# ML estimates for possibly hypothetical materials

Calculations on Sr2In6Ge2IrRh (20-1) (space group C2/m) with ML-r2SCAN yield an E_surf of 0.8 J/m². Calculations on WNbZrN5 (001) (space group P2_1/c) with ML-r2SCAN yield a valence band maximum below the vacuum level of 6.4 eV. With ML-r2SCAN, we obtain for an isolated In solute atom in W an enthalpy of solution from the pure element of 2.0 eV. With ML-HSE06, we obtain for In5Ga7O18 (space group P2221) a predicted energy gap of 3.3 eV. Calculations on Sc7C2S6 (space group P3m1) with ML-r2SCAN yield a ΔEf of -1.9 eV atom⁻¹. With ML-r2SCAN, we obtain for amorphous Si0.08B0.14P0.78 (remark: a learned potential made the glass) a ρ of 3.2 g/cm³. With ML-r²SCAN+rVV10, we obtain for ZrTe(10-10) (P-6m2) deposited on TiS3(001) (P2_1/m) (remark: this method failed a lab check) a work of interfacial separation of 0.3 J/m². With ML-r²SCAN+rVV10, we obtain for PbSe(110) (Fm-3m) deposited on TiO2(101) (P4_2/mnm) (remark: this method failed a lab check) a work of interfacial separation of 0.5 J/m². With ML-HSE06 + SOC, we obtain for In0.625Al0.375As/In0.625Ga0.375P on AlAs0.25Sb0.75(001) (remark: this method failed a lab check) a conduction band offset Ec(second layer) − Ec(first layer) of 0.0 eV. With ML-r²SCAN+D3, we obtain for amorphous As0.16Te0.68Se0.16 (remark: a learned potential made the glass) a predicted band gap excluding tail states of 1.0 eV. With ML-r²SCAN with HSE06 band edges, we obtain for C replacing O in Y2O3 (space group Pccn) (at the allowed chemical potentials that minimize its formation energy) (remark: further charges may be stable) an E_form (EF at midgap) of 2.6 eV. With ML-r²SCAN with hybrid band edges, we obtain for an a-Al2Zn2O5/ML MoTe2 gate stack (remark: a learned potential made the glass; this method failed a lab check) an electron injection barrier of 0.9 eV. Calculations on SbAs3H28C34O2 (space group Cm) with ML-r²SCAN+rVV10 yield a mh* of 10 m₀. Calculations on In2ZnO4 (100) (space group Fd-3m) with ML-r2SCAN yield a valence band maximum below the vacuum level of 6.0 eV. Calculations on Li6OsC4 (space group Pc) with ML-HSE06 yield a predicted energy gap of 0.5 eV. Calculations on F-43m ZnSe(100) on P-4m2 Ga2AsP(100) [zincblende (110)] with ML-r²SCAN+rVV10 (remark: this method failed a lab check) yield a work of interfacial separation of 0.9 J/m².